# Output of a DFT surrogate for possibly hypothetical materials (not calculations)

Ge1 Mg1 O3 (No. 148), $\mathrm{Mg_{i}}$ diffusion, ion charge: 2, path: the easiest
functional: ML-r²SCAN on a learned potential's paths
E$_{mig}$: 2.45 eV

xanthoconite (Ag$_{3}$AsS$_{3}$), (110) surface
functional: ML-RPBE
RPBE adsorption energy of CO: -0.11 eV

monolayer PdSe2 on TiN(110)
functional: ML-r²SCAN+rVV10
unrelaxed W$_{sep}$: 2.72 J m-2

Ca2 Rh3 (No. 115)
functional: ML-r2SCAN meta-GGA
predicted VBM–CBM gap: 0.00 eV

RhIn on CdS(0001)
functional: ML-r2SCAN meta-GGA
interfacial energy σ: 0.69 J m-2

amorphous Hf0.6Mg0.4O1.6 on GaN
functional: ML-r²SCAN with hybrid band edges
remark: a learned potential made the glass; this method failed a lab check
CBM of Hf$_{0.6}$Mg$_{0.4}$O$_{1.6}$ relative to GaN: 1.85 eV

Au6 In8 Pd3 Sn1 Ti2 (No. 63)
functional: ML-r2SCAN meta-GGA
bulk resistivity at room temperature: 38.9 μΩ·cm

Ba2HOI (P3m1), (10-10) surface, from the bulk band edges
functional: ML-HSE06 hybrid DFT
IP: 5.41 eV

Na(110)/Ti$_{5}$Si$_{3}$(10−10) (Mn5Si3 type) interface
functional: ML-r²SCAN+rVV10
remark: this method failed a lab check
work of separation: 1.22 J m-2

Sr4Li4Mn4Hg2O15 (P1)
functional: ML-r2SCAN meta-GGA
bulk modulus K: 92 GPa

Pnma PtSi(100) on R-3m LaCuO2(01-12)
functional: ML-r²SCAN+rVV10 with HSE06 band edges
remark: this method failed a lab check
n-type SBH: 1.45 eV

cubic TiN(100)/orthorhombic Si$_{2}$N$_{2}$O(010) contact
functional: ML-r²SCAN+rVV10 with HSE06 band edges
remark: this method failed a lab check
n-type SBH: 3.82 eV

B14 N1 Yb1 (No. 74)
functional: ML-HSE06 hybrid DFT
predicted VBM–CBM gap: 0.81 eV

Li3MgNbO5 (P-1)
functional: ML-r2SCAN meta-GGA
electron band mass: 1.98 m0

amorphous Se25As8Te67
functional: ML-r²SCAN+D3
remark: a learned potential made the glass
per-atom formation energy: 0.10 eV atom⁻¹

amorphous Al82La18 oxide
functional: ML-r²SCAN+rVV10
remark: a learned potential made the glass
Young's modulus E: 125 GPa